Estimates for ideal, clean interfaces

Crystal & Method & Remark & Work of separation per unit area [J/m^2] \\
\hline
tetragonal Hf$_{2}$Ge (101) on a cubic SrS (100) substrate & ML-estimated r²SCAN+rVV10 & this method failed a lab check: work of separation & 1.09 \\